Within ML-r2SCAN+U, cobalt cesium tin oxide (Co₂CsSnO₆) (R3, No. 146) (absolute temperature 300 K) is found to have a constant-volume heat capacity of 2.16 MJ/(m³ K).
InPS₃Se (P1, No. 1) (absolute temperature 300 K) was studied in ML-DFT-r2SCAN, where its constant-volume heat capacity equals 1.42 MJ/(m³ K).
Within ML-DFT-r2SCAN, strontium aluminum selenide (SrAl₄Se₇) (Pmn2₁, No. 31) (absolute temperature 300 K) is found to have a constant-volume heat capacity of 1.40 MJ/(m³ K).
KRbS₅TeTh₂ (P2₁/m, No. 11) (absolute temperature 300 K) was studied in ML-r2SCAN+rVV10, where its constant-volume heat capacity equals 1.30 MJ/(m³ K).
K2Fe(SeO3)2 (R-3m) (at 300 K) was studied in ML-r2SCAN+U, where its constant-volume heat capacity equals 2.25 MJ/(m³ K).
Within ML-r2SCAN+U, terbium gadolinium thallium oxide (Tb₄Gd₃TlO₁₂) (P6₃/mmc, No. 194) (absolute temperature 300 K) is found to have a constant-volume heat capacity of 2.25 MJ/(m³ K).
Within ML-r2SCAN+U, rhodium aluminum nickel fluoride (RhAlNiF₆) (P312, No. 149) (absolute temperature 300 K) is found to have a constant-volume heat capacity of 2.89 MJ/(m³ K).
F₆K₂Se (Fm3̄m, No. 225) (absolute temperature 300 K) was studied in ML-r2SCAN+rVV10, where its constant-volume heat capacity equals 2.30 MJ/(m³ K).
Within ML-DFT-r2SCAN, B2NP (P-4m2) (at 300 K) is found to have a constant-volume heat capacity of 2.27 MJ/(m³ K).
CuScAlO4 (Imma) (at 300 K) was studied in ML-DFT-r2SCAN, where its constant-volume heat capacity equals 2.93 MJ/(m³ K).
cesium arsenide (Cs₃As) (P6₃cm, No. 185) (absolute temperature 300 K) was studied in ML-DFT-r2SCAN, where its constant-volume heat capacity equals 0.96 MJ/(m³ K).
GaCrS4 (P21/c) (at 300 K) was studied in ML-DFT-r2SCAN, where its constant-volume heat capacity equals 1.89 MJ/(m³ K).
aluminum fluoride (AlF₃) (R3̄c, No. 167) (absolute temperature 300 K) was studied in ML-DFT-r2SCAN, where its constant-volume heat capacity equals 2.88 MJ/(m³ K).
Within ML-DFT-r2SCAN, Ca2Al4Ga4Se7S7 (Pmm2) (at 300 K) is found to have a constant-volume heat capacity of 1.50 MJ/(m³ K).
Within ML-DFT-r2SCAN, C₄O₄Sr (I4/mcm, No. 140) (absolute temperature 300 K) is found to have a constant-volume heat capacity of 1.91 MJ/(m³ K).
lithium nickel cobalt oxide (Li₃Ni₂CoO₆) (C2/m, No. 12) (absolute temperature 300 K) was studied in ML-DFT-r2SCAN, where its constant-volume heat capacity equals 3.55 MJ/(m³ K).
Within ML-DFT-r2SCAN, strontium erbium bismuth oxide (Sr₂ErBiO₆) (P2₁/c, No. 14) (absolute temperature 300 K) is found to have a constant-volume heat capacity of 2.36 MJ/(m³ K).
rubidium actinium oxide (RbAcO₂) (R3̄m, No. 166) (absolute temperature 300 K) was studied in ML-DFT-r2SCAN, where its constant-volume heat capacity equals 1.78 MJ/(m³ K).
Within ML-DFT-r2SCAN, Sc2In4O9 (P-3c1) (at 300 K) is found to have a constant-volume heat capacity of 2.64 MJ/(m³ K).
Within ML-DFT-r2SCAN, Ce₆S₁₄Si₂Ti (Imm2, No. 44) (absolute temperature 300 K) is found to have a constant-volume heat capacity of 1.63 MJ/(m³ K).
nickel tin oxide (Ni₃SnO₅) (P3̄1m, No. 162) (absolute temperature 300 K) was studied in ML-r2SCAN+U, where its constant-volume heat capacity equals 3.09 MJ/(m³ K).
Within ML-r2SCAN+U, Mg2MnSbO6 (P-1) (at 300 K) is found to have a constant-volume heat capacity of 2.87 MJ/(m³ K).
Within ML-r2SCAN+U, FeGeNa₂O₄ (Pmn2₁, No. 31) (absolute temperature 300 K) is found to have a constant-volume heat capacity of 2.46 MJ/(m³ K).
strontium zinc cadmium bromide (Sr₂ZnCdBr₈) (Pnna, No. 52) (absolute temperature 300 K) was studied in ML-r2SCAN+rVV10, where its constant-volume heat capacity equals 1.32 MJ/(m³ K).
H₂HfO (R3m, No. 160) (absolute temperature 300 K) was studied in ML-DFT-r2SCAN, where its constant-volume heat capacity equals 2.43 MJ/(m³ K).
barium tantalum oxide (BaTa₂O₆) (Pnma, No. 62) (absolute temperature 300 K) was studied in ML-DFT-r2SCAN, where its constant-volume heat capacity equals 2.35 MJ/(m³ K).
BaRa3Zr8O18F4 (Cm) (at 300 K) was studied in ML-DFT-r2SCAN, where its constant-volume heat capacity equals 2.27 MJ/(m³ K).
barium scandium indium selenide (Ba₂ScInSe₅) (Cmc2₁, No. 36) (absolute temperature 300 K) was studied in ML-r2SCAN+rVV10, where its constant-volume heat capacity equals 1.39 MJ/(m³ K).
Within ML-DFT-r2SCAN, calcium zinc oxide (CaZn₃O₄) (Cm, No. 8) (absolute temperature 300 K) is found to have a constant-volume heat capacity of 2.58 MJ/(m³ K).
Within ML-DFT-r2SCAN, AsKO₆Se (P312, No. 149) (absolute temperature 300 K) is found to have a constant-volume heat capacity of 2.12 MJ/(m³ K).
nickel tin oxide (NiSnO₃) (R3c, No. 161) (absolute temperature 300 K) was studied in ML-r2SCAN+U, where its constant-volume heat capacity equals 2.90 MJ/(m³ K).
barium strontium tin germanide (Ba₃Sr₃Sn₂Ge) (P6̄2m, No. 189) (absolute temperature 300 K) was studied in ML-DFT-r2SCAN, where its constant-volume heat capacity equals 1.03 MJ/(m³ K).